Approximate values from a learned model for materials that may not exist (not calculations)

[ML-r²SCAN+U, with HSE06's ε∞] triclinic K2Mn3O8 (P-1): static dielectric constant = 11.2
[ML-HSE06] monoclinic N2S3Tb4 (001) surface (C2/m), from the bulk band edges (remark: 4f levels left out): valence band maximum below the vacuum level = 5.91 eV
[ML-r²SCAN] Nb9NiTe20P3 (P63/mcm) (remark: without LO-TO splitting): highest optical phonon frequency at Γ = 389 cm⁻¹
[ML-HSE06 with spin–orbit coupling] InAs/InSb0.3125P0.6875 interface, strained to GaAs (001) (remark: this method failed a lab check): CBO (second layer relative to the first layer) = 0.39 eV
[ML-r²SCAN with HSE06 band edges] B6As (Cmcm), As on B's site, in the growth that favours it most (remark: further charges may be stable): formation energy with the Fermi level at midgap = 3.29 eV
[ML-r²SCAN] Zr0.53Si0.29Ti0.18 glass (remark: a learned potential made the glass; the modulus is about 15% above a fully relaxed glass's): Young's modulus of elasticity = 121 GPa
[ML-HSE06 on a learned potential's paths] triclinic C32H28Cl2CuN4 (P-1), H diffusion via vacancies, ion charge: 1, path: the easiest: migration barrier Em = 0.77 eV
[ML-HSE06 with spin–orbit coupling] Zn0.4375Mg0.5625Se/In0.75Al0.25As0.625P0.375 on GaSb(001) (remark: this method failed a lab check): CBO (second layer relative to the first layer) = -0.55 eV
[ML-r²SCAN with HSE06 band edges] film of Y3Si5 on 6H-SiC(000-1) (remark: this method failed a lab check): n-type Schottky barrier height = 1.81 eV
[ML-r²SCAN+rVV10 with HSE06 band edges] SnSe2(0001) (P-3m1) with a RuSi(100) (P213) overlayer: VBO (film relative to the substrate) = 0.71 eV
[ML-r²SCAN] MgTi2Pd8 (C2/m): plasma frequency = 2.84 eV
[ML-r²SCAN] amorphous SiO2/HfO2 with an oxide layer of 50% La and 50% Ti (remark: a learned potential made the glass; this method failed a lab check; the HfO2 is largely crystalline): shift in threshold voltage = -0.355 V
[ML-r²SCAN with HSE06 band edges] film of TiRh3 on 3C-SiC(001) (remark: this method failed a lab check): n-type Schottky barrier height = 0.67 eV
[an ML model of a dielectric-dependent hybrid with spin–orbit coupling] BaTi0.75Hf0.25O3/SrTiO3 interface, strained to SrTiO3 (001) (remark: this method failed a lab check): VBO (first layer relative to the second layer) = -0.23 eV
[ML-r²SCAN+D4] rhombohedral CdS2Sb2Se2 (R-3m): bulk modulus = 36.7 GPa
[ML-r²SCAN+rVV10 with HSE06 band edges] PdSeO3 (C2/m), Fe on Pd's site (remark: further charges may be stable): E(+/0) - E_VBM = 0.69 eV
[ML-r²SCAN] orthorhombic CaHf4YZn6 (Pmm2): formation energy from the elements = -0.23 eV/atom
[ML-r²SCAN+rVV10 with HSE06 band edges] film of Au(001) on paratellurite-structured TeO2(100): n-type Schottky barrier height = 2.08 eV
[ML-r²SCAN+rVV10] monoclinic La6PbTe5 (C2/m): bulk modulus = 58 GPa
[ML-r²SCAN+rVV10] orthorhombic CeNORb (012) surface (Pbcm): E_surf = 0.69 J/m2
[an ML model of a learned potential] amorphous Ti62Sb26Al12 oxide: mass density = 4.27 g cm⁻³
[ML-r²SCAN+rVV10] double-layer FeTe (remark: this method failed a lab check): work of adhesion = 0.324 J/m2
[ML-r²SCAN+D3] amorphous As0.39Se0.36Te0.15Si0.1 (remark: a learned potential made the glass): estimated band gap excluding tail states = 1.53 eV
[ML-r²SCAN+rVV10] K3LaSc2Se3O3 (P42/nnm): formation energy from the elements = -2.58 eV/atom
[ML-r²SCAN] orthorhombic CeO8Sr4Ti (Pba2): elastic shear modulus = 51 GPa
[ML-HSE06] LaSb5O12 (R-3m), N on O's site (remark: further charges may be stable): E(0/-) - E_VBM = 2.12 eV
[ML-r²SCAN+rVV10] amorphous Mg48Si32Ti20 oxynitride with 50% N (remark: a learned potential made the glass): formation energy per atom = -2.11 eV/atom
[ML-DD-RSH-CAM] cubic Bi12GeO20 (I23), P atom occupying a Ge lattice site (P_{Ge}) (remark: further charges may be stable): E(+/0) - E_VBM = 4.25 eV
[ML-r²SCAN] HfO2 with a LaTl overlayer (remark: a learned potential made the glass): unrelaxed Wad = 2.63 J/m2
[ML-r²SCAN+rVV10 with HSE06 band edges] P63/mmc Lu(10-11) on Fm-3m KCl(100) (remark: this method failed a lab check): n-type Schottky barrier height = 0.74 eV
[ML-r²SCAN] Nb4PdIn (Cmmm): orientation-averaged linear expansion coefficient α(300 K) = 8.3 ppm/°C
[ML-RPBE] rhombohedral ordered Ti0.625Zr0.375N (10-17) surface (R-3m): DFT (RPBE) adsorption energy for O* = -0.84 eV